Surrogate-model predictions

{"formula": "zinc-blende Si0.5Ge0.5", "case": "Al on the Si site neighboring the Mn interstitial, compositionally ordered alloy", "xc": "estimated HSE06", "binding energy for neutral pair from neutral constituents (> 0 is attractive) [eV]": 1.34}